Rough figures, taken from calculations and perturbed at random

Within approximate HSE06, a complex of Al on the Hf site and a Cu atom at an interstitial site in monoclinic HfO2 is found to have a complex binding energy for total charge -2 of 0.37 eV.